# ML estimates for known or invented materials

With ML-r2SCAN+rVV10, we obtain for NaRbCa2I6 (R3) an energy of the next conduction band above the lowest one of 0.12 eV.
With ML-DFT-r2SCAN, we obtain for Ti5Hf2Ni6 (R-3m) a plasmonic figure of merit −ε′/ε″ at 633 nm of 0.04.
Calculations on LaNb7 (Fm-3m) with ML-DFT-r2SCAN yield a plasmonic figure of merit −ε′/ε″ at 633 nm of 0.35.
Calculations on amorphous Mo78B17Al5 with ML-DFT-r2SCAN (remark: a learned potential made the glass) yield a mean coordination number of 12.3.
With ML-DFT-r2SCAN, we obtain for HfPdIn (P-6m2) a bare conduction-electron plasma energy Ep of 4.66 eV.
With ML-DFT-r2SCAN, we obtain for Sr3CuSi9S2 (P4/mmm) a single-crystal elastic constant C12 of 49 GPa.
Calculations on BaPd4Sn8 (I4/mmm) with ML-DFT-r2SCAN yield a ratio of absorption cross-section to particle volume for a small sphere suspended in water at wavelengths of 400 to 700 nm of 14.6 μm²/μm³.
Calculations on LiNiNpS3 (P2_1/m) with ML-DFT-r2SCAN yield a V/N of 19.1 Å3/atom.
With ML-r2SCAN+rVV10, we obtain for Cs4In2Ga3Cu2I15 (Pm) a hole DOS mass mdh of 2.11 mₑ.
Calculations on the YbCuGe (10-13) surface (P6_3/mmc) with ML-DFT-r2SCAN yield an isotropic part of the surface stress tensor (positive for tension) of 0.42 N/m.
With ML-r2SCAN+rVV10, we obtain for SnCl4 (I4/mmm) (at 300 kelvin) a median mean free path (MFP) of heat-conducting phonons of 8.2 nm.
Calculations on Li3TaAlZnF13 (P-3) (at 300 kelvin) with ML-DFT-r2SCAN yield a lattice thermal conductivity at a crystallite size of 100 nm of 1.77 W/m·K.
With ML-DFT-r2SCAN, we obtain for Y5Zr8AlSe10S6 (I4/mmm) a max. plasma freq. of 4.40 eV.
With ML-DFT-r2SCAN, we obtain for HfCu2NiGe2Pd2 (P-6m2) a N(EF) including spin-orbit coupling of 0.491 per eV per atom.
Calculations on Sc4CTe2Se (P2/m) with ML-DFT-r2SCAN yield a reflectance at the local minimum of the reflection spectrum of 28.8 %.
Calculations on BaPbAl4O2(BO3)4 (P-1) with ML-DFT-r2SCAN yield a mass per unit volume of 3.59 g/cc.